Rough figures, taken from calculations and perturbed at random

At the approximate r²SCAN level, interstitial calcium diffusion in zircon-type ZrSiO4 (+2 charge state) shows a migration barrier along [0 0 1] of 0.72 eV.

According to approximate HSE, the silicon-sulfur pair (Si_{i}–S_{Si}) in Si (remark: S_Si–Si_i(0) has rearranged away from the named sites) has a binding energy for neutral pair from neutral constituents (positive = bound) of 4.17 eV.

According to approximate HSE, the arsenic-aluminum pair (AsSi–AlSi) in quartz (SiO2) (space group P3_221) has a binding energy for neutral pair from neutral constituents (positive = bound) of 4.28 eV.

According to approximate HSE, Cd on Ga's site next to P on N's site in wurtzite GaN (space group P63mc) (remark: Cd_Ga–P_N(+5) can rearrange into a lower defect; Cd_Ga–P_N(+5) may not be converged; Cd_Ga–P_N can rearrange into a lower defect) has a binding energy for Fermi energy at the valence band edge (positive = bound) of 2.99 eV.